Ag2CdSiTe4 (I-42m), substitutional Tb impurity at the Cd site / ML-hybrid DFT (HSE06) (remark: further charges may be stable; 4f levels left out) / (+1/0) CTL above the VBM 1.11 eV